Approximate values from a learned model for possibly hypothetical materials (not calculations)

Calculations on the SnGaBi2 (110) surface [I-42d, No. 122] with ML-r2SCAN yield a surface formation energy of 0.34 J/m2. With ML-r2SCAN, we obtain for the Fe9In2Co (113) surface [P4/mmm, No. 123] a H adsorption energy (r2SCAN) of -0.79 eV. With ML-r2SCAN, we obtain for the (100) surface of NaLa5ON5H [C2/m] a VBM depth below vacuum of 2.44 eV. Calculations on Sc4AlGaN2 [I422] with ML-r2SCAN yield a ΔH_f of -1.28 eV/atom. With ML-r2SCAN+rVV10, we obtain for Ni(111) in contact with LaPO4(001) (remark: this method failed a lab check) a work of separation W_sep of 0.93 J/m2. With ML-r2SCAN+U, we obtain for Ti3V2In2W3S12O8 [P1, No. 1] an electron effective mass of 5.9 m_e. Calculations on Zn2Pt [Immm, No. 71] with ML-HSE06 yield an estimated energy band gap of 0.00 eV. With ML-r2SCAN, we obtain for YAgRh [Cmcm, No. 63] a plasma frequency ω_p of 4.24 eV. With ML-HSE06, we obtain for AsSeO5 [P-1] an estimated energy band gap of 2.07 eV. With ML-DD-RSH-CAM, we obtain for the hydrogen interstitial (H_i) in Pr4U2Ag3PS14 [Pnma, No. 62] (remark: further charges may be stable; 4f levels left out) a transition level ε(+1/0) measured from the VBM of 1.27 eV. Calculations on a neutral missing gadolinium atom (v_Gd) in Gd7IrI12 [R-3, No. 148] (Gd-rich) with ML-r2SCAN+rVV10 yield a formation enthalpy of 1.42 eV. With ML-HSE06, we obtain for BiNiSc2O6 [R3, No. 146] an optical dielectric constant of 5.49. Calculations on Sr6Nb3Te [Cmc21, No. 36] with ML-r2SCAN+rVV10 yield a ΔH_f of -0.17 eV/atom. With ML-HSE06, we obtain for Ca5Nb4O15 [P-3m1, No. 164] an optical dielectric constant of 4.33. Calculations on the (100) surface of BaCeAu4Ge4 [P4/mmm] with ML-RPBE yield a hydrogen adsorption energy calculated with the RPBE functional of -0.05 eV. Calculations on the ScNi2Ga (331) surface [Fm-3m, No. 225] with ML-r2SCAN yield a workfunction of 3.61 eV.